compound & space group & system & theory & remark & result \\
\hline
1L-arsenene/Au(100) interface & - & - & ML-r2SCAN+rVV10 & - & unrelaxed work of separation W_sep 1.0 J/m2 \\
SrSnO3/Ba0.5Pb0.5SnO3 heterostructure, (001) orientation, at the in-plane lattice constant of Ba0.5Sr0.5TiO3 & - & - & an ML model of a dielectric-dependent hybrid + spin-orbit coupling & this method failed a lab check & conduction-band offset (Ba0.5Pb0.5SnO3 minus SrSnO3) -0.6 eV \\
HoPO4 & I41/amd & interstitial O & ML-HSE & further charges may be stable; 4f levels left out & E(-/0) - E_VBM 3.8 eV \\
Ba2P2S6 & P21/c & (011) face, from the bulk band edges & ML-r²SCAN & - & ionization energy 5.7 eV \\
CaMg3Si4O12 & C2 & - & ML-r²SCAN & - & electronic contribution to the dielectric constant from r2SCAN 2.8 \\
Mn5Al & P2/m & (10-2) surface & ML-r²SCAN & - & γ_surf 1.7 J/m2 \\
Sr8YInP5I5 & P-1 & (001) face & ML-r2SCAN+rVV10 & - & γ_surf 0.3 J/m2 \\
Ga5Ni2MoO11 & Cm & - & ML-r2SCAN+U & - & estimated energy band gap 1.4 eV \\
Ba8Pd9Au3 & Fmm2 & (010) face & ML-RPBE & - & DFT-RPBE adsorption energy E_ads of O -0.5 eV \\
GaS & R-3m & substitutional As impurity at the S site, optimal growth conditions for forming the defect & ML-r2SCAN+rVV10 with HSE06 band edges & further charges may be stable & formation energy with the Fermi level at midgap 0.6 eV \\
K2PdI2Cl4 & I4/mmm & - & ML-HSE & - & clamped-ion dielectric permittivity ε(∞) 6.7 \\
ScNi2Ga on BP(110) & - & - & ML-r2SCAN with HSE06 band edges & this method failed a lab check & n-type Schottky barrier 1.3 eV \\
BaSnRuO5 & R3m & neutral O vacancy, O-rich chemical potentials & ML-r²SCAN & - & defect formation enthalpy ΔH_f 3.2 eV \\
Cs9Y2BSe9 & P212121 & - & ML-r²SCAN & - & formation energy from the elements -1.5 eV per atom \\
Cu3Cd2Zn & R-3m & - & ML-r²SCAN & without LO-TO splitting & highest-frequency Γ mode without LO–TO splitting 247 1/cm \\
Be2TeS & I-42d & substitutional N impurity at the S site & ML-r2SCAN with HSE06 band edges & further charges may be stable & E(-/0) - E_VBM 0.2 eV \\
Nb3Ni/a-ZrO2 interface, with 4.5 interfacial O atoms per nm² & - & - & ML-r²SCAN & a learned potential made the glass; this method failed a lab check & effective workfunction Φ_eff 4.0 eV \\
UMn2Ge2 & P222 & - & ML-r2SCAN, quasi-harmonic to first order & - & α_V/3 at room temperature (r2SCAN) 15 ×10⁻⁶ K⁻¹ \\
MnIn6O12 & R-3 & - & ML-r²SCAN & - & estimated energy band gap 0.0 eV \\
InGaP (In content 50%)/In0.125Ga0.875As0.8125Sb0.1875 heterostructure, (001) orientation, at the in-plane lattice constant of GaAs & - & - & ML-HSE06 + spin-orbit coupling & this method failed a lab check & valence-band offset (In0.5Ga0.5P minus In0.125Ga0.875As0.8125Sb0.1875) -0.8 eV \\
Al3MoRu4 & R-3m & - & ML-r²SCAN & - & Drude plasma frequency 3.7 eV \\
hexagonal Ru(0001) contact on cubic Mg2Sn(111) & - & - & ML-r2SCAN+rVV10 with HSE06 band edges & this method failed a lab check & n-type Schottky barrier -0.2 eV \\
CaLaAl3O7 & Cmm2 & - & ML-r²SCAN & - & B_0 119 GPa \\
amorphous As15Sb14Se45Te26 & - & - & ML-r2SCAN with HSE06's shift & a learned potential made the glass; this method failed a lab check & estimated Tauc gap 1.0 eV \\